Machine-learning estimates for materials that may not exist (not calculations)

When monoclinic Be1 Ge2 H10 Rb2 Zn2 [C2/c] is calculated with ML-DFT-r2SCAN, the ε_elec from r2SCAN is 3.6.